Estimates for ideal, clean interfaces

Crystal & Method & Remark & Work of separation [J/m²] \\
\hline
Fm-3m MgO(100) on Cmce P(010) & ML-predicted r²SCAN+rVV10 & - & 0.4 \\
GeSe(001) deposited on CaMoO$_4$(001) & ML-predicted r²SCAN+rVV10 & - & 0.28 \\
Sn(100) deposited on SrTl(111) & ML-predicted r²SCAN+rVV10 & - & 1.29 \\
ScPt(110) deposited on TiAl(001) & ML-predicted r²SCAN+rVV10 & - & 3.74 \\
Mo$_2$GaC(0001) deposited on hexagonal BN(0001) & ML-predicted r²SCAN+rVV10 & this method failed a lab check: work of separation & 0.9 \\
Ca$_3$AsN(100) deposited on RuSi(110) & ML-predicted r²SCAN+rVV10 & - & 2.13 \\
Re(0001) on CoSi2(110) (fluorite structure) & ML-predicted r²SCAN+rVV10 & this method has passed no lab check, and failed one on pairs that react & 4.59 \\
NiO(100) deposited on YCuO$_2$(11$\bar{2}$0) & ML-predicted r²SCAN+rVV10 & - & 1.38 \\
Ti$_2$O(01$\bar{1}$1) deposited on KCuO$_2$(110) & ML-predicted r²SCAN+rVV10 & this method failed a lab check: work of separation & 4.65 \\
Mo(100) deposited on Ag$_2$BaGeS$_4$(001) & ML-predicted r²SCAN+rVV10 & this method failed a lab check: work of separation & 2.58 \\
NbB$_2$(11$\bar{2}$0) deposited on Si$_2$N$_2$O(100) & ML-predicted r²SCAN+rVV10 & this method failed a lab check: work of separation & 2.54 \\
Fm-3m Li2Te(111) on F-43m InP(111)A & ML-predicted r²SCAN+rVV10 & - & 0.66 \\